Throughout this document, values are a machine-learned model's estimates of what the named functional would produce, not calculations or measurements. Some random noise has been added.

In the case of a pair of adjacent defects in SiGe, ordered as zinc blende (the real alloy is random) comprising the Au-on-Ge substitution and As at a site normally held by Si, the neutral-pair binding energy from ML-predicted HSE06 is 1.26 eV.
ML-predicted r2SCAN minimum segregation energy (interface minus semiconductor interior, at the most favourable site) for a substitutional C atom at the buried interface of Hf3Si2-covered Si(001) (remark: an idealized interface): about -0.79 eV.
Result for an extra F atom between lattice sites placed at the Er3Si5 (AlB2 type with ordered vacancies)-on-Ge(001) interface (remark: an idealized interface), ML-predicted r2SCAN level, dopant segregation energy (positive if the dopant prefers the semiconductor interior to every interface site): -3.38 eV.
We consider the F_O substitutional defect and a single Ru interstitial side by side in SnO, for which the ML-predicted HSE06 binding energy (cost of moving the two defects far apart, all species neutral) is about 0.65 eV.
Entry for the La(111)/Hf-ended orthorhombic perovskite-type SrHfO3(010) boundary decorated with 10.5 atoms of H per square nanometre (remark: not checked against measurements): ML-predicted r2SCAN interfacial work of separation = about 1.00 J/m².
In the ML-predicted r2SCAN description of an interstitial Co atom at the plane of contact between Au (fcc) and SiGe(001) (remark: an idealized interface), the best-site segregation energy (interface minus semiconductor interior) is -0.9 eV.
The relaxed work of separation for the NiAl(110)/LaScO3(100) (orthorhombic perovskite structure) interface with N at a coverage of 1/3 ML (remark: this method failed a lab check: a work of adhesion's change between two substrates), according to ML-predicted r2SCAN+rVV10, is 2.2 J/m².
ML-predicted HSE06 puts the binding energy (energy released when two neutral defects form a neutral pair) for the first-neighbour pair formed by the N-on-Ge substitution and Te on the Ge sublattice in germanium at 2.39 eV.
